Machine-learning estimates, not calculations

{"compound": "Cr2AlC(0001) on a W5Si3(100) substrate", "method": "ML-estimated r2SCAN+rVV10", "interfacial work of separation [J/m²]": 3.79}
{"compound": "ScSb(100) on a SrTl(110) substrate", "method": "ML-estimated r2SCAN+rVV10", "interfacial work of separation [J/m²]": 1.12}
{"compound": "P63/mmc MoTe2(0001) on R-3m LiCoO2(0001)", "method": "ML-estimated r2SCAN+rVV10", "interfacial work of separation [J/m²]": 0.41}
{"compound": "Cs2PtCl6(110) on a rhombohedral InSe(0001) substrate", "method": "ML-estimated r2SCAN+rVV10", "interfacial work of separation [J/m²]": 0.16}
{"compound": "RbBr(110) on a GaAsO4(01-12) substrate", "method": "ML-estimated r2SCAN+rVV10", "interfacial work of separation [J/m²]": 0.68}
{"compound": "Pm-3m ThRh3(100) on Pm-3m ScAl3(111)", "method": "ML-estimated r2SCAN+rVV10", "interfacial work of separation [J/m²]": 4.91}
{"compound": "Hf5Ge3(10-10) on a MgAl2O4(110) substrate", "method": "ML-estimated r2SCAN+rVV10", "remark": "this method failed a lab check: work of separation", "interfacial work of separation [J/m²]": 2.17}
{"compound": "Cs(100) on an Ir3Ge7(100) substrate", "method": "ML-estimated r2SCAN+rVV10", "interfacial work of separation [J/m²]": 1.42}
{"compound": "Ca2SnO4(101) on a RuGe(110) substrate", "method": "ML-estimated r2SCAN+rVV10", "interfacial work of separation [J/m²]": 1.03}
{"compound": "Sc5Ge3(0001) on a Pd(110) substrate", "method": "ML-estimated r2SCAN+rVV10", "interfacial work of separation [J/m²]": 4.96}
{"compound": "Ho(0001) on a PtSi(100) substrate", "method": "ML-estimated r2SCAN+rVV10", "interfacial work of separation [J/m²]": 4.08}
{"compound": "ZrTe3(001) on a CoAsS(010) substrate", "method": "ML-estimated r2SCAN+rVV10", "remark": "this method failed a lab check: work of separation", "interfacial work of separation [J/m²]": 0.43}
{"compound": "C2/m CoGe(001) on P-6m2 WC(10-10)", "method": "ML-estimated r2SCAN+rVV10", "interfacial work of separation [J/m²]": 3.79}
{"compound": "V2GaC(0001) on a Ba2ZrS4(001) substrate", "method": "ML-estimated r2SCAN+rVV10", "remark": "this method failed a lab check: work of separation", "interfacial work of separation [J/m²]": 1.96}
{"compound": "Pd(111) on a NiMnSb(110) substrate", "method": "ML-estimated r2SCAN+rVV10", "interfacial work of separation [J/m²]": 3.55}
{"compound": "Tm2O2S(01-11) on a B6O(01-12) substrate", "method": "ML-estimated r2SCAN+rVV10", "interfacial work of separation [J/m²]": 2.27}
{"compound": "TaN(11-20) [P-6m2] on a Pd3S(110) substrate", "method": "ML-estimated r2SCAN+rVV10", "interfacial work of separation [J/m²]": 3.31}
{"compound": "TiAl(101) on an Y3Ge4(001) substrate", "method": "ML-estimated r2SCAN+rVV10", "interfacial work of separation [J/m²]": 2.4}
{"compound": "Ba(110) on an YVO4(100) (zircon structure) substrate", "method": "ML-estimated r2SCAN+rVV10", "remark": "this method failed a lab check: a work of adhesion's change between two substrates", "interfacial work of separation [J/m²]": 1.23}
{"compound": "NbRuSb(110) on a Ca2Ge(011) substrate", "method": "ML-estimated r2SCAN+rVV10", "interfacial work of separation [J/m²]": 1.75}
{"compound": "Pd(110) on a Gd2BiO2(001) substrate", "method": "ML-estimated r2SCAN+rVV10", "interfacial work of separation [J/m²]": 3.81}
{"compound": "NiSi2(110) on a BaHfN2(001) substrate", "method": "ML-estimated r2SCAN+rVV10", "remark": "this method failed a lab check: work of separation", "interfacial work of separation [J/m²]": 0.9}
{"compound": "MgAg(100) on a NaF(100) substrate", "method": "ML-estimated r2SCAN+rVV10", "remark": "this method failed a lab check: work of separation", "interfacial work of separation [J/m²]": 0.87}
{"compound": "Ti(0001) on an Y-terminated YB2(11−21) (aluminium diboride structure) substrate", "method": "ML-estimated r2SCAN+rVV10", "remark": "this method has passed no lab check, and failed one on pairs that react", "interfacial work of separation [J/m²]": 2.62}